Predictions of a model fitted to DFT for possibly hypothetical materials (not simulated directly).

## TaAu3 in Pm-3m
ML-r2SCAN meta-GGA results
K0: 192 GPa

## sodium mercury bromide (NaHgBr₃) in P1̄
ML-r²SCAN+rVV10 results
K0: 15.1 GPa

## Sc-Rh-Zn compound Sc₃RhZn₂ in Cmmm
ML-r2SCAN meta-GGA results
K0: 100 GPa

## lanthanum titanium oxide (La₂TiO₅) in Pnma
ML-r2SCAN meta-GGA results
K0: 125 GPa

## Au2MnAl in P4/mmm
ML-r2SCAN meta-GGA results
K0: 130 GPa

## Mn3Al4Ag8SnSe16 in Cm
ML-r2SCAN meta-GGA results
K0: 51.1 GPa

## barium palladium tungsten oxide (Ba₂PdWO₆) in R3
ML-r²SCAN+U results
K0: 110 GPa

## SnGeP₄O₈ in Pc
ML-r²SCAN+rVV10 results
K0: 20.8 GPa

## Th4GeP2Se in Cmmm
ML-r²SCAN+rVV10 results
K0: 107 GPa

## Ga-Ag compound Ga₃Ag in P4/mmm
ML-r2SCAN meta-GGA results
K0: 67 GPa

## NaMg2GaTe4 in Pc
ML-r²SCAN+rVV10 results
K0: 31.8 GPa

## lithium thioindate (LiInS₂) in Fd3̄m
ML-r2SCAN meta-GGA results
K0: 56 GPa

## YGaS3 in P-1
ML-r²SCAN+rVV10 results
K0: 37.9 GPa

## hafnium vanadium nitride (HfV₂N₃) in C2/m
ML-r2SCAN meta-GGA results
K0: 247 GPa

## La-Ir-Au-Al compound La₅Ir₄AuAl₁₅ in P2₁/m
ML-r2SCAN meta-GGA results
K0: 98 GPa

## Zr₈Cu₃Ni₄Ag₂Pt in P4/mmm
ML-r2SCAN meta-GGA results
K0: 139 GPa

## CdSb₂F₁₂ in P1̄
ML-r²SCAN+rVV10 results
K0: 23.5 GPa

## C12H8Br2MnN4 in Pnnm
ML-r²SCAN+rVV10 results
K0: 16.7 GPa

## Al-Pd-Ru-Pt compound Al₂Pd₄Ru₃Pt₉ in P4/nmm
ML-r2SCAN meta-GGA results
K0: 241 GPa

## C₂₀H₃₄Fe₆MgO₄ in P1̄
ML-r²SCAN+rVV10 results
K0: 16.0 GPa

## Ca8In2F in C2/m
ML-r2SCAN meta-GGA results
K0: 26.9 GPa

## Ca-Cu-Rh compound Ca₂CuRh₂ in Immm
ML-r2SCAN meta-GGA results
K0: 87 GPa

## Hf-Ti-Fe-Au compound Hf₃TiFe₁₆Au₂₀ in Pm
ML-r2SCAN meta-GGA results
K0: 150 GPa

## potassium technetium phosphide (KTc₃P₂) in C2/m
ML-r2SCAN meta-GGA results
K0: 65 GPa